Estimates, from a fitted model

For each compound: ML-estimated hardness [GPa]; ML-estimated bulk modulus [GPa]; ML-estimated Young's modulus E [GPa]; ML-estimated enthalpy of formation [eV atom⁻¹]
NiPt3O6 (Cmmm), 11 234 190 -0.73
Ce2Cu9Sb7, 3.3 78 90 -0.38
Sb4BiS8, 1.0 32.0 42.7 -0.29
NdB3, 20 150 262 -0.56
Ni0.75Au0.25Sn4, 2.1 70 75 -0.14
Zr0.3Hf2.7CN2, 27 268 440 -1.70
CeSn6, 1.1 56 65 -0.34
BaDy2Ag2Pb2S7, 1.8 55 72 -1.34
Ti0.867Ru1.453Mn0.01Sb, 6.4 169 200 -0.58
BaTl2GeS6, 1.9 28.4 37.1 -0.80
Yb3Si6Ni14Co3, 7.8 170 188 -0.58
Ti0.7W0.3C, 35 288 519 -0.77
ErIn4Fe (Pbam), 2.8 79 100 -0.28
La0.19Nd0.81B6, 25 172 272 -0.50
Y0.172Mn1.978B2Ir5, 7.7 265 266 -0.38
Ag3Se2F11, 1.0 27.1 21.8 -1.52
Sc3ZnN, 10 121 213 -1.11
HfB6, 23 203 259 -0.30
ZrFe2Sn (Fm-3m), 6.7 145 224 -0.32
LaFeAl, 4.6 63 72 -0.29
SrErCuS1.5O1.5, 4.3 86 116 -2.48
LaZnCuP2, 4.2 80 115 -0.89
SrYCuSe3, 2.3 52 68 -1.76
Ga10H7, 3.0 37.1 60 0.02